Surrogate-model predictions

| formula | method | remark | work of separation [J/m²] |
|---|---|---|---|
| orthorhombic perovskite SrRuO₃(100) on top of Pu2C3-type Y₂C₃(110) | estimated r2SCAN+rVV10 | - | 3.45 |
| Ca(001)/B-terminated AlB₂(0001) interface | estimated r2SCAN+rVV10 | this method has passed no lab check, and failed one on pairs that react | 2.8 |